amorphous P0.7Ta0.3O2.5 gate dielectric on GaN | ML-r2SCAN with hybrid band edges (remark: a learned potential made the glass; this method failed a lab check) | conduction-edge offset (P0.7Ta0.3O2.5 relative to GaN) 2.9 eV
amorphous SnZnO3 gate dielectric on 4H-SiC | ML-r2SCAN with hybrid band edges (remark: a learned potential made the glass; this method failed a lab check) | conduction-edge offset (SnZnO3 relative to 4H-SiC) -1.8 eV